Predictions of a model fitted to DFT

[ML-r2SCAN+rVV10] Ca6Al2Sb3As3 in Pnma: average electron effective mass = 0.47 mₑ
[ML-r2SCAN] Ba2CdWO6 in Fm-3m: average electron effective mass = 2.31 mₑ
[ML-r2SCAN+U] trigonal MgZnCaF6 in #163: average electron effective mass = 0.57 mₑ
[ML-r2SCAN] tetragonal CrSnTaO6 in #102: average electron effective mass = 1.38 mₑ
[ML-r2SCAN] cubic Ho3Al5O12 in #230: average electron effective mass = 0.94 mₑ
[ML-r2SCAN+rVV10] Hf2SiGeTe8 in P-1: average electron effective mass = 0.53 mₑ
[ML-r2SCAN+U+rVV10] triclinic Mn16Al2O27F15 in #2: average electron effective mass = 1.94 mₑ
[ML-r2SCAN] SnB12H12 in P31c: average electron effective mass = 1.97 mₑ